Machine-learning estimates, not calculations

silicon (Si), interstitial F atom adjacent to substitutional Pd (F$_{i}$–Pd$_{Si}$) | ML-HSE06 hybrid DFT | binding energy of the complex (positive = bound) for Fermi level in the middle of the gap: 0.81 eV